Estimated by a model fitted to DFT

ZrO2, interstitial Ti with charge +3, tetragonal
functional: estimated r2SCAN
migration barrier: 2.44 eV